Surrogate-model predictions

Crystal	Theory	Remark	Work of separation W_sep [J/m²]
Pnma NiSi(001) on Fd-3m Ge(111)	estimated r2SCAN+rVV10	this method failed a lab check: work of separation	2.03
cubic ScPd3(111)/trigonal MgCl2(0001) junction	estimated r2SCAN+rVV10	this method failed a lab check: work of separation	0.37
Cmcm NiB(110) on R-3m KSmS2(10-14)	estimated r2SCAN+rVV10	this method failed a lab check: work of separation	1.35
tetragonal TaMoN(001)/orthorhombic TlF3(010) junction	estimated r2SCAN+rVV10	this method failed a lab check: work of separation	4.11
orthorhombic MgSiN2(100)/monoclinic ZnV2O6(001) junction	estimated r2SCAN+rVV10	-	2.05
full-Heusler Co2FeGa(111)/cubic Cs2GeF6(111) junction	estimated r2SCAN+rVV10	this method failed a lab check: work of separation	0.31
Pm-3m YPt3(100) on P63/mmc MgMoN2(10-12)	estimated r2SCAN+rVV10	this method failed a lab check: work of separation	2.89
rhombohedral HgIn(11-20)/trigonal MgCl2(0001) junction	estimated r2SCAN+rVV10	this method failed a lab check: work of separation	0.2
orthorhombic ZrPtGe(101)/γ-Ni(110) junction	estimated r2SCAN+rVV10	-	3.72
hexagonal YB2(10-11)/orthorhombic ScAlN2(010) [wurtzite (10-10)] junction	estimated r2SCAN+rVV10	this method failed a lab check: work of separation	3.01
P63/mcm Ti5Si3(10-11) on Pnma PtSi(101)	estimated r2SCAN+rVV10	-	3.71
tetragonal NbPd3(001)/anti-K2NiF4-type Ca4P2O(001) junction	estimated r2SCAN+rVV10	this method failed a lab check: work of separation	1.71
hexagonal TaS2(0001)/α-Ga(001) junction	estimated r2SCAN+rVV10	-	0.85
cubic LaZn(100)/orthorhombic NiGe(011) junction	estimated r2SCAN+rVV10	-	2.78
Pnma Cr3C2(001) on Pnma GdScO3(100)	estimated r2SCAN+rVV10	this method failed a lab check: work of separation	2.28
orthorhombic Cu2GeTe3(010)/rutile-type IrO2(110) junction	estimated r2SCAN+rVV10	-	1.07